# Surrogate-model predictions for materials that may not exist (not first-principles results)

ThV2Se7 (#15), (011) face / ML-r²SCAN / surface formation energy: 0.19 J/m^2